Estimates, from a fitted model

For each compound: ML-estimated transverse acoustic velocity [km/sec]; ML-estimated total thermal conductivity [W/(m K)]; ML-estimated enthalpy of formation ΔH_f [eV/atom]
Pd0.94Pt0.06 (#225), 1.96, 63, -0.02
KEuZn4As4, 2.16, 1.78, -0.64
Ag2O0.97S0.03, 1.04, 1.97, -0.16
TiGaW, 2.92, 17.7, -0.30
Cu2VSe3, 1.93, 2.54, -0.52
LuNi0.9Co0.1Sb, 2.58, 2.99, -0.89
K2Ta3Te11Ni3, 1.45, 1.00, -0.51
La0.75Zr0.25 (P6/mmm), 1.67, 9.9, -0.07
Ge0.8Si0.2C1.017B0.015 (#186), 5.3, 86, 0.11
ZrFeSb, 2.77, 9.2, -0.59
Be13Ta, 6.0, 55, -0.14
PrCo1.18Fe0.6As2, 2.59, 6.4, -0.79
Nd0.25Eu0.75, 1.31, 3.16, -0.09
Mn0.2Zn0.8F2, 2.66, 2.84, -2.71
Y0.85La0.15Fe2Ge2, 2.71, 5.9, -0.52
BaIr4P12, 3.47, 8.7, -0.76
K2Na2Ag6S5, 1.82, 0.54, -0.64
AlCuHgSe3, 1.91, 0.83, -0.59
NaI0.9Br0.1 (#225), 1.53, 1.14, -1.51
Mn0.92Pt0.08, 2.94, 10.8, -0.12
ScBr3, 1.66, 1.70, -1.99
F, 1.38, 2.33, -0.22
Co0.99Ni0.01, 3.08, 139, -0.01
MgSb, 2.27, 2.90, -0.37
Al0.8Ga0.2Sb0.35P0.65, 3.39, 11.8, -0.52
LuCo0.13Ni0.87Sb, 2.57, 2.79, -0.88